The room-temperature ML-estimated enthalpy of formation in Nd$_6$Mn$_{23}$ intermetallic is -0.04 eV per atom.
The room-temperature ML-estimated θ_D in AlCoB (aluminum cobalt boride) (P$\bar{6}$2c) is 610 kelvin.
The room-temperature ML-estimated volume per atom in BrH$_5$CoC$_3$O$_2$S is 12.42 Å³.
The room-temperature ML-estimated band-gap energy in AlMnO$_4$S is 4.79 eV.
The room-temperature ML-estimated θ_D in TiFe11Mo2Pt3 is 390 kelvin.
The room-temperature ML-estimated band-gap energy in SbTe$_{0.7}$Se$_{0.3}$Rh is 0.54 eV.
The room-temperature ML-estimated thermal conductivity in Mg2Ge0.73Si0.27 is 6.6 W/m·K.
The room-temperature ML-estimated shear modulus in MgNi$_4$Co intermetallic is 79 GPa.
The room-temperature ML-estimated thermal conductivity in Zn$_{0.9}$Be$_{0.1}$S (zinc beryllium sulfide) is 7.7 W/m·K.
The room-temperature ML-estimated thermal conductivity in Sr0.95Mg1.7Zn0.3P2 is 2.72 W/m·K.
The room-temperature ML-estimated band-gap energy in Ag2GeRb2Se4 [C2/c] is 2.15 eV.
The room-temperature ML-estimated H_V in LaRuGe (lanthanum ruthenium germanide) is 11 GPa.
The room-temperature ML-estimated elastic constant C11 in Fe$_{0.31}$Mn$_{0.69}$ intermetallic is 241 GPa.
The room-temperature ML-estimated band-gap energy in Ba0.2Sr0.8Dy2Te4 is 1.43 eV.
The room-temperature ML-estimated a-axis length in Im$\bar{3}$ AlH$_4$N$_{18}$Sr$_{12}$ is 9.23 Å.
The room-temperature ML-estimated highest phonon frequency in YbPt$_2$Ga$_2$ intermetallic is 248 cm-1.